Estimates from a network trained on simulations for possibly hypothetical materials (not calculations):

crystal  method  ΔG_seg at grain boundaries [eV]
In impurity in Pt at T = 800 K  ML-DFT (r2SCAN)  -0.16